Within ML-hybrid DFT (HSE06), PdTi₂O₆ in #62 is found to have a static dielectric constant ε0 of 43.
melt-quenched amorphous MgO-Ta₂O₅-SiO₂ (molar ratio 88.5:9.3:2.2) was studied in ML-r2SCAN with HSE06's shift (remark: a learned potential made the glass; this method failed a lab check), where its predicted optical band gap (Tauc) equals 5.0 eV.
The (20-25) surface of Ba3(PO4)2 in R-3m (from the bulk band edges) was studied in ML-hybrid DFT (HSE06), where its VBM depth below vacuum equals 6.4 eV.
Within ML-r2SCAN+rVV10, CuInGe₂P₄ in #82 is found to have an electron effective mass of 0.22 mₑ.
Within ML-DFT (r2SCAN), HoPtAu in #189 (remark: 4f levels left out) is found to have a predicted E_gap of 0.0 eV.
Within ML-DFT (r2SCAN), ScCuPdRu in F-43m is found to have a predicted E_gap of 0.0 eV.
Within ML-HSE06+SOC, the In₀.₀₆₂₅Al₀.₉₃₇₅As/In₀.₂₅Al₀.₇₅As₀.₆₈₇₅Sb₀.₃₁₂₅ heterojunction, (001) orientation, at the in-plane lattice constant of In₀.₅₆₂₅Al₀.₄₃₇₅As (remark: this method failed a lab check) is found to have a band offset VBM(In₀.₀₆₂₅Al₀.₉₃₇₅As) − VBM(In₀.₂₅Al₀.₇₅As₀.₆₈₇₅Sb₀.₃₁₂₅) of -0.3 eV.
Within ML-r2SCAN with HSE06 band edges, C on N's site in Ge3WN6 in P1 (remark: further charges may be stable) is found to have a (−1/0) CTL above the VBM of 1.4 eV.
a film of crystalline Mg₃Ta on a-HfSiO₄, with 2 O/nm² at the interface was studied in ML-DFT (r2SCAN) (remark: a learned potential made the glass; this method failed a lab check), where its effective workfunction Φ_eff equals 3.8 eV.
Within ML-DFT (r2SCAN), CdTe(001) contacted by Gd₃Si₅ is found to have an interfacial energy γ of -0.1 J/m^2.
a Sr₇Y₂Ir₄O₁₈(100) slab in #5 was studied in ML-DFT (r2SCAN), where its VBM depth below vacuum equals 2.3 eV.
Within ML-DFT (r2SCAN), Y₄Sn₃As₃Pt₂Rh₈ in #115 is found to have a free-carrier plasma frequency of 3.0 eV.